Estimated by a model fitted to DFT

Si, vacancy–Cu complex (V_Si–Cu_i) | ML-estimated DFT-HSE06 | binding energy (positive if they attract) (between neutral defects): 2.01 eV
Ge [Fd-3m], Se migration by the vacancy mechanism, diamond-cubic, on Ge's site, paired with a vacancy of Ge, charge +2 | surrogate DFT-r2SCAN | migration barrier: 1.51 eV
α-Al2O3, P–Co complex (P_O–Co_i) | ML-estimated DFT-HSE06 | binding energy (positive if they attract) (P_O(0) + Co_i(+1) → P_O–Co_i(+1)): 1.67 eV
h-BN [#194], Br–Si complex (BrN–SiB) | ML-DFT-HSE06 | binding energy (positive if they attract) (Br_N(0) + Si_B(+1) → Br_N–Si_B(+1)): 2.64 eV
m-ZrO2, Ba–Ga complex (BaZr–GaZr) | ML-predicted DFT-HSE06 (remark: shallow levels aren't counted) | transition level above valence band (-1/-3): 2.21 eV
sinoite (Si2N2O), Co–H complex (Co_i–H_i) | ML-estimated DFT-HSE06 (remark: shallow levels aren't counted) | transition level above valence band (+3/+2): 0.3 eV
CdTe, Ge–Cr complex (Ge_Cd–Cr_i) | ML-DFT-HSE06 (remark: shallow levels aren't counted) | transition level above valence band (+2/+1): 0.56 eV
zinc-blende SiGe [F-43m], Ni on Ge's site next to a vacancy of Ge, an ordered alloy | estimated DFT-HSE06 | binding energy (positive if they attract) (Fermi level at mid-gap): 1.15 eV
In2O3 [#206], vacancy-assisted diffusion of substitutional Nb on In sites, bixbyite, triply negative | ML-estimated DFT-r2SCAN | migration barrier: 2.83 eV
cubic Y2O3 [Ia-3], Si on Y's site next to W on Y's site | ML-estimated DFT-HSE06 | binding energy (positive if they attract) (Si_Y(+1) + W_Y(+1) → Si_Y–W_Y(+2)): 0.57 eV
La2O3 [#164], Ta hopping between interstitial positions, hexagonal, doubly positive | surrogate DFT-r2SCAN | migration barrier: 1.67 eV
HfZrO4 [#7], Ag–K complex (AgZr–KZr), chemically ordered alloy | estimated DFT-HSE06 | binding energy (positive if they attract) (between neutral defects): 1.51 eV
monoclinic HfO2 [#14], Cu–I complex (CuHf–IO) | estimated DFT-HSE06 | binding energy (positive if they attract) (between neutral defects): 7 eV
ZnTe, vanadium hopping between interstitial positions, net charge 0 | ML-DFT-r2SCAN | migration barrier: 1.01 eV
4H-SiC, Cr–Fe complex (Cr_i–Fe_i) | surrogate DFT-HSE06 (remark: shallow levels aren't counted) | transition level above valence band (+1/0): 2.32 eV
C [#227], Cr–H complex (Cr_i–H_i) | ML-DFT-HSE06 (remark: shallow levels aren't counted) | transition level above valence band (+2/+1): 0.32 eV
ZnO, Cl–Cr complex (Cl_O–Cr_i) | surrogate DFT-HSE06 | binding energy (positive if they attract) (Cl_O(+1) + Cr_i(0) → Cl_O–Cr_i(+1)): -0.08 eV
GaN, Be–Lu complex (BeGa–LuGa) | surrogate DFT-HSE06 (remark: shallow levels aren't counted) | transition level above valence band (0/-1): 0.54 eV
β-Si3N4 [P63/m], Ba on Si's site next to C on N's site | surrogate DFT-HSE06 | binding energy (positive if they attract) (Ba_Si(-2) + C_N(-1) → Ba_Si–C_N(-3)): -1.69 eV
CaF2 [Fm-3m], Na on Ca's site next to interstitial Cl | ML-predicted DFT-HSE06 (remark: shallow levels aren't counted) | transition level above valence band (0/-1): 3.04 eV
AlN, C–Li complex (CAl–LiAl) | estimated DFT-HSE06 | binding energy (positive if they attract) (between neutral defects): 4.48 eV
zinc-blende GaP [F-43m], Hf on Ga's site next to O on P's site | surrogate DFT-HSE06 | binding energy (positive if they attract) (Hf_Ga(+1) + O_P(-1) + e⁻ → Hf_Ga–O_P(-1)): 1.28 eV
α-SnO [#129], Mg–P complex (MgSn–PSn) | ML-predicted DFT-HSE06 | binding energy (positive if they attract) (Mg_Sn(-2) + P_Sn(+1) → Mg_Sn–P_Sn(-1)): 0.67 eV
β-Ga2O3 [C2/m], S on O's site next to interstitial Fe | surrogate DFT-HSE06 | binding energy (positive if they attract) (S_O(0) + Fe_i(0) → S_O–Fe_i(0)): 0.05 eV
2H-WSe2, In–Mo complex (InW–MoW) | estimated DFT-HSE06 | binding energy (positive if they attract) (between neutral defects): -0.03 eV
alpha-quartz SiO2, Ga–Sc complex (GaSi–ScSi) | ML-estimated DFT-HSE06 (remark: shallow levels aren't counted) | transition level above valence band (+1/0): 0.53 eV
2H-MoS2 [#194], Si–Si complex (SiS–SiS) | estimated DFT-HSE06 | binding energy (positive if they attract) (Si_S(-1) + Si_S(0) → Si_S–Si_S(-1)): 1.12 eV
HfSiO4 [#141], Ba–Nb complex (BaHf–NbSi) | surrogate DFT-HSE06 | binding energy (positive if they attract) (Ba_Hf(-2) + Nb_Si(+1) → Ba_Hf–Nb_Si(-1)): 0.96 eV
zircon (ZrSiO4), P–W complex (PSi–WZr) | ML-DFT-HSE06 | binding energy (positive if they attract) (between neutral defects): 0.99 eV
InP, Ti–vacancy complex (TiIn–VIn) | ML-estimated DFT-HSE06 | binding energy (positive if they attract) (Fermi level at the conduction band's bottom): 0.74 eV
GaSb, vacancy-assisted diffusion of substitutional Hf on Ga sites, doubly positive | ML-predicted DFT-r2SCAN | migration barrier: 1.84 eV
GaAs, Nb–N complex (Nb_Ga–N_i) | ML-DFT-HSE06 (remark: shallow levels aren't counted) | transition level above valence band (0/-1): 1.04 eV